Surrogate-model predictions

Q: What does ML-predicted r2SCAN+rVV10 give for a platinum(111) (Fm-3m)/beryllium selenide (110) (F-43m) stack (remark: this method failed a lab check: work of separation)?
A: The interfacial work of separation is 1.57 J/m².

Q: What does ML-predicted r2SCAN+rVV10 give for P3121 GeO2(10-10) on C2/m NiPS3(001)?
A: The interfacial work of separation is 0.63 J/m².

Task: estimate the ML-predicted r2SCAN+rVV10 result for P63mc CdS(10-10) on Pnma SrY2O4(100).
Answer: interfacial work of separation 0.65 J/m²

Q: What does ML-predicted r2SCAN+rVV10 give for a molybdenum dioxide (100) (P4₂/mnm)/potassium iodide (110) (Fm-3m) stack (remark: this method failed a lab check: work of separation)?
A: The interfacial work of separation is 0.43 J/m².

Task: estimate the ML-predicted r2SCAN+rVV10 result for a tantalum(110) (Im-3m)/magnesium tantalate (101) (P4₂/mnm) stack (remark: this method failed a lab check: work of separation).
Answer: interfacial work of separation 2.23 J/m²

Q: What does ML-predicted r2SCAN+rVV10 give for Pm-3m ScPd3(111) on Pm-3m NdHg(111)?
A: The interfacial work of separation is 2.8 J/m².

Q: What does ML-predicted r2SCAN+rVV10 give for Fd-3m NdPt2(110) on P63/mmc Hf(10-11)?
A: The interfacial work of separation is 4.1 J/m².

Task: estimate the ML-predicted r2SCAN+rVV10 result for a Gd₂BiO₂(001) (I4/mmm)/germanium selenide (100) (Pnma) stack (remark: this method failed a lab check: work of separation).
Answer: interfacial work of separation 1.79 J/m²

Q: What does ML-predicted r2SCAN+rVV10 give for P63/mmc Hf(10-11) on Pnma InSbS3(001) (remark: this method failed a lab check: work of separation)?
A: The interfacial work of separation is 3.4 J/m².

Q: What does ML-predicted r2SCAN+rVV10 give for a gallium nitride (100) (F-43m)/praseodymium oxychloride (001) (P4/nmm) stack?
A: The interfacial work of separation is 0.94 J/m².

Q: What does ML-predicted r2SCAN+rVV10 give for TiAl(101) on MoB2(10−14) (rhombohedral MoB2 structure) (remark: this method has passed no lab check, and failed one on pairs that react)?
A: The interfacial work of separation is 3.83 J/m².

Q: What does ML-predicted r2SCAN+rVV10 give for a magnesium(10-10) (P6₃/mmc)/gadolinium scandate (100) (Pnma) stack (remark: this method failed a lab check: work of separation)?
A: The interfacial work of separation is 1.28 J/m².

Task: estimate the ML-predicted r2SCAN+rVV10 result for titanium aluminide (101) on top of O-terminated PtCoO₂(01−11) (remark: this method has passed no lab check, and failed one on pairs that react).
Answer: interfacial work of separation 4.55 J/m²

Q: What does ML-predicted r2SCAN+rVV10 give for a Si₃Ge(110) (P-4m2) [diamond structure (100)]/CZTS(001) (I-4) stack?
A: The interfacial work of separation is 2.01 J/m².

Q: What does ML-predicted r2SCAN+rVV10 give for a dimolybdenum carbide (101) (Pbcn)/ditellurium pentoxide (001) (P2₁) stack (remark: this method failed a lab check: work of separation)?
A: The interfacial work of separation is 2.25 J/m².

Task: estimate the ML-predicted r2SCAN+rVV10 result for a TiGa₃(001) (I4/mmm)/MgAl₂C₂(0001) (P-3m1) stack (remark: this method failed a lab check: work of separation).
Answer: interfacial work of separation 1.79 J/m²

Q: What does ML-predicted r2SCAN+rVV10 give for a Pd₂B(101) (Pnnm)/silver(111) (Fm-3m) stack?
A: The interfacial work of separation is 2.39 J/m².

Q: What does ML-predicted r2SCAN+rVV10 give for P4/mbm Ta3B2(111) on R-3m Pt2Te3(0001)?
A: The interfacial work of separation is 2.02 J/m².

Task: estimate the ML-predicted r2SCAN+rVV10 result for a vanadium monoboride (111) (Cmcm)/Pd₂Ge(10-10) (P-62m) stack.
Answer: interfacial work of separation 3.34 J/m²

Task: estimate the ML-predicted r2SCAN+rVV10 result for a sodium(111) (Im-3m)/lanthanum(111) (Fm-3m) stack.
Answer: interfacial work of separation 0.83 J/m²

Task: estimate the ML-predicted r2SCAN+rVV10 result for a Ti₆O(0001) (P-31c)/rhodium(100) (Fm-3m) stack.
Answer: interfacial work of separation 6.56 J/m²

Task: estimate the ML-predicted r2SCAN+rVV10 result for an OsAl₂(110) (I4/mmm)/CaMg₂Sb₂(0001) (P-3m1) stack.
Answer: interfacial work of separation 1.71 J/m²

Q: What does ML-predicted r2SCAN+rVV10 give for R-3m KDyS2(10-14) on I-42d CuBSe2(110)?
A: The interfacial work of separation is 0.41 J/m².

Q: What does ML-predicted r2SCAN+rVV10 give for a lithium cyanamide (101) (I4/mmm)/calcium zirconate (100) (Pnma) stack?
A: The interfacial work of separation is 0.81 J/m².

Task: estimate the ML-predicted r2SCAN+rVV10 result for a lithium(100) (Im-3m)/osmium diantimonide (101) (Pnnm) stack (remark: this method failed a lab check: work of separation).
Answer: interfacial work of separation 2.08 J/m²

Q: What does ML-predicted r2SCAN+rVV10 give for a beryllium(0001) (P6₃/mmc)/ZrW₂(100) (Fd-3m) stack?
A: The interfacial work of separation is 4.13 J/m².

Q: What does ML-predicted r2SCAN+rVV10 give for a barium titanate (100) (P4mm)/LaAsTe(001) (Pnma) stack?
A: The interfacial work of separation is 1.47 J/m².

Q: What does ML-predicted r2SCAN+rVV10 give for a trinickel phosphide (101) (I-4)/selenium(10-10) (P3₁21) stack (remark: this method failed a lab check: work of separation)?
A: The interfacial work of separation is 2.14 J/m².

Q: What does ML-predicted r2SCAN+rVV10 give for an yttrium disilicide (11-20) (P6/mmm)/YCuS₂(001) (Pnma) stack (remark: this method failed a lab check: work of separation)?
A: The interfacial work of separation is 0.93 J/m².

Task: estimate the ML-predicted r2SCAN+rVV10 result for P4/mbm Hf3Ge2(110) on P6/mmm NbB2(10-11).
Answer: interfacial work of separation 3.34 J/m²

Task: estimate the ML-predicted r2SCAN+rVV10 result for R-3m TlErS2(0001) on C2/m Zn2V2O7(110).
Answer: interfacial work of separation 0.27 J/m²

Task: estimate the ML-predicted r2SCAN+rVV10 result for Fdd2 Sr3As4(010) on Pnma SrCO3(001).
Answer: interfacial work of separation 0.55 J/m²